Estimated by a model fitted to DFT

Crystal; Space group; Case; Method; Result
TaC; -; vacancy-mediated Se_C (V_C partner), rock-salt; surrogate r2SCAN; diffusion barrier 5.51 eV
HfZrO4; Pc; complex of substitutional tantalum on the hafnium sublattice and a Cu_i interstitial, an ordered alloy; ML-predicted HSE06; stabilization energy of the pair in Ta_Hf(+1) + Cu_i(+1) → Ta_Hf–Cu_i(+2) 0.09 eV